ML estimates for real and hypothetical materials (not calculations).

With ML-r2SCAN with HSE06's shift, we obtain for a-(Y$_{2}$O$_{3}$)$_{0.869}$(PbO)$_{0.131}$ (remark: a learned potential made the glass; this method failed a lab check) a predicted optical gap E$_{opt}$ from Tauc extrapolation of 4.04 eV.
Calculations on a-Ga$_{3}$Ge$_{6}$As$_{7}$Se$_{84}$ with ML-r2SCAN with HSE06's shift (remark: a learned potential made the glass; this method failed a lab check) yield a predicted optical gap E$_{opt}$ from Tauc extrapolation of 1.53 eV.
With ML-r2SCAN with HSE06's shift, we obtain for a-(PbO)$_{0.84}$(HfO$_{2}$)$_{0.16}$ (remark: a learned potential made the glass; this method failed a lab check) a predicted optical gap E$_{opt}$ from Tauc extrapolation of 2.73 eV.
Calculations on amorphous Ge33Te22Sb45 with ML-r2SCAN with HSE06's shift (remark: a learned potential made the glass; this method failed a lab check) yield a predicted optical gap E$_{opt}$ from Tauc extrapolation of 0.27 eV.
Calculations on amorphous 51.5Al$_{2}$O$_{3}$·39.4SiO$_{2}$·9.1BaO with ML-r2SCAN with HSE06's shift (remark: a learned potential made the glass; this method failed a lab check) yield a predicted optical gap E$_{opt}$ from Tauc extrapolation of 6.02 eV.
With ML-r2SCAN with HSE06's shift, we obtain for amorphous Bi75Li16Hf9 oxide (remark: a learned potential made the glass; this method failed a lab check) a predicted optical gap E$_{opt}$ from Tauc extrapolation of 3.07 eV.
With ML-r2SCAN with HSE06's shift, we obtain for a-As$_{12}$Te$_{45}$Se$_{43}$ (remark: a learned potential made the glass; this method failed a lab check) a predicted optical gap E$_{opt}$ from Tauc extrapolation of 0.80 eV.
Calculations on amorphous Si56La33Nb11 oxynitride with 34% N with ML-r2SCAN with HSE06's shift (remark: a learned potential made the glass; this method failed a lab check) yield a predicted optical gap E$_{opt}$ from Tauc extrapolation of 3.73 eV.
Calculations on amorphous 25In$_{2}$O$_{3}$·40SnO$_{2}$·35SiO$_{2}$ with ML-r2SCAN with HSE06's shift (remark: a learned potential made the glass; this method failed a lab check) yield a predicted optical gap E$_{opt}$ from Tauc extrapolation of 2.90 eV.
Calculations on amorphous S95Ba5 oxide with ML-r2SCAN with HSE06's shift (remark: a learned potential made the glass; this method failed a lab check) yield a predicted optical gap E$_{opt}$ from Tauc extrapolation of 6.17 eV.
With ML-r2SCAN with HSE06's shift, we obtain for amorphous Si17Te83 (remark: a learned potential made the glass; this method failed a lab check) a predicted optical gap E$_{opt}$ from Tauc extrapolation of 0.77 eV.
Calculations on amorphous 74.5TiO$_{2}$·19.1SiO$_{2}$·6.4Al$_{2}$O$_{3}$ with ML-r2SCAN with HSE06's shift (remark: a learned potential made the glass; this method failed a lab check) yield a predicted optical gap E$_{opt}$ from Tauc extrapolation of 4.17 eV.